- monoclinic KInGeBS5 in P21: ML-r2SCAN+rVV10, quasi-harmonic to first order average linear CTE at 300 K (r2SCAN) 19.3 10⁻⁶/K
- amorphous La26.5Zn19.2O45.1N9.2: ML-r2SCAN+rVV10 (remark: a learned potential made the glass) formation energy per atom -2.60 eV atom⁻¹
- amorphous Sr0.6Ti0.4O1.4 on InGaAs2: ML-r2SCAN with hybrid band edges (remark: a learned potential made the glass; this method failed a lab check) conduction band discontinuity (insulator relative to the semiconductor) 2.66 eV
- Zr2Sc3Ag in R-3m: ML-r²SCAN shear elastic modulus 38.2 GPa
- orthorhombic Cu2CdSiS4(010) covered by orthorhombic RbO(011): ML-r2SCAN+rVV10 (remark: this method failed a lab check) ideal work of separation 0.25 J m⁻²
- cubic TiCoIrZn(211) in F-43m: ML-RPBE RPBE-calculated carbon adsorption energy ΔE_C* 1.54 eV
- Cmc21 Rb2Se3(010) on Cmc21 SrBi2Ta2S9(100): ML-r2SCAN+rVV10 with HSE06 band edges valence band offset ΔEv (positive if lower in the substrate) 0.58 eV
- monoclinic KCr5Se8 in C2/m: ML-r2SCAN+rVV10 (remark: without LO-TO splitting) maximum zone-center phonon frequency (no LO-TO splitting) 298 1/cm